ML-r2SCAN on a learned potential's paths gives migration of the nitrogen vacancy in H-phase Ti2AlN (path: the easiest) a migration energy of 3.65 eV.
ML-HSE06 on a learned potential's paths gives migration of the scandium vacancy in scandium platinum antimonide ScPtSb (space group F-43m, cubic) (path: the easiest) a migration energy of 2.32 eV.
ML-r2SCAN on a learned potential's paths gives palladium diffusing interstitially in strontium palladium silicide Sr2Pd2Si (space group Fdd2, orthorhombic) (path: the easiest) a migration energy of 0.46 eV.
ML-r2SCAN on a learned potential's paths gives migration of the zinc vacancy in zinc antimonide ZnSb2 (space group P2_1/c, monoclinic) (ion charge: 2, path: the easiest) a migration energy of 1.20 eV.